Estimates, from a fitted model

# ML-estimated linear thermal expansion coefficient [10⁻⁶/K]; ML-estimated formation enthalpy [eV/atom]
NaCdSb | 29.5 -0.38
Sb2MoO8 | 5.8 -1.6
Ca3Al2Si3S12 | 11.2 -1.5
Lu0.9Gd0.1 | 9.8 -0.12
SrYb2NiO5 | 10.9 -3.0
Dy4SbNO7 | 10.1 -3.1
Ti3Si0.45Ge0.55C2 | 9.3 -0.9
Pb3Br4 | 30.2 -0.8
Na0.49Ag0.21CoO2 | 14.4 -1.3
Nd2SiH2O6 | 11.5 -3.0
Cs3K5Mo2Si2O14 | 23.9 -2.4
NbMnO4 | 6.0 -2.6
RuCo1.7Fe0.3O4 | 9.2 -1.3
LiNiF3 | 19.6 -2.6
Lu2Ru2O7 | 6.9 -2.5
Yb3Ge4 | 15.3 -0.73
K7Se3Br19 | 40.5 -1.0
AlPt3Sb | 10.0 -0.71
RbMg2AsO4 | 15.9 -2.4
Co0.92Zn0.08As3 | 9.4 -0.24
Cr0.9LaMg0.1O3 | 8.8 -3.2
Ga1.1Fe0.9O3 | 8.9 -2.0
LiDyGeO4 | 8.4 -2.8